1. amorphous Ba90La8Al2 oxide: ML-r²SCAN+rVV10 (remark: a learned potential made the glass) ρ 5.5 g/cc
2. niobium(110)/tantalum nitride (110) (rock salt structure) interface: ML-r²SCAN+rVV10 (remark: this method failed a lab check) work of interfacial separation per unit area 4.4 J/m2
3. NaInF4 (Pnma): ML-r2SCAN meta-GGA compression modulus 52 GPa
4. Co dissolved in Ti at 450 K: ML-r2SCAN meta-GGA grain boundary segregation free energy -0.7 eV